compound & symmetry & case & functional & remark & result \\
\hline
AgLa$_2$RbSe$_4$ & P$\bar{6}$m2 & (11$\bar{2}$2) slab & ML-r2SCAN+rVV10 & - & E$_{surf}$ 0.57 J/m2 \\
Na(110) on Li2O(111) (antifluorite structure) & - & - & ML-r2SCAN+rVV10 with HSE06 band edges & - & Schottky barrier height for electrons 3.81 eV \\
amorphous Bi$_{33}$Se$_{10}$Si$_{57}$ & - & - & ML-r2SCAN with HSE06's shift & a learned potential made the glass; this method failed a lab check & predicted optical band gap E$_g$ from the Tauc plot 0.77 eV \\
C$_7$H$_7$ClO$_4$ & P$\bar{1}$ & - & ML-r2SCAN+rVV10 & - & bulk modulus K 14.9 GPa \\
Cs$_2$F$_{12}$Ga$_3$Li & R$\bar{3}$m & F$_\text{i}$ center & ML-r2SCAN with HSE06 band edges & further charges may be stable & (0/+1) level relative to the valence band maximum 1.67 eV \\
Ti2AuIn3 & P63/mmc & (10-10) surface & ML-r²SCAN & - & work function φ 4.25 eV \\
C$_{20}$H$_{32}$O$_2$Si$_4$ & P$\bar{1}$ & - & ML-HSE06 & - & predicted energy gap 4.96 eV \\
CGe$_2$Se$_6$Si$_3$Te$_6$ & P$\bar{1}$ & - & ML-HSE06 & - & predicted energy gap 1.38 eV \\